Surrogate-model predictions

Task: estimate the ML-DFT-HSE06 result for vanadium in an interstitial position adjacent to an arsenic atom occupying a carbon lattice site in zinc-blende SiC (remark: shallow levels aren't counted).
Answer: charge-state transition level (1+/2+) referenced to the VBM 1.54 eV

Task: estimate the ML-predicted DFT-HSE06 result for the copper-boron pair (Cu_i–B_Hf) in monoclinic HfO2 (remark: shallow levels aren't counted).
Answer: charge-state transition level (3−/2−) referenced to the VBM 5.59 eV

Task: estimate the ML-DFT-HSE06 result for Se on S's site next to a vacancy of S in zinc-blende ZnS in F-43m (remark: shallow levels aren't counted).
Answer: charge-state transition level (1−/0) referenced to the VBM 3.06 eV

Task: estimate the surrogate DFT-HSE06 result for the potassium-indium pair (K_i–In_Y) in cubic Y2O3 (remark: shallow levels aren't counted).
Answer: charge-state transition level (1−/1+) referenced to the VBM 4.89 eV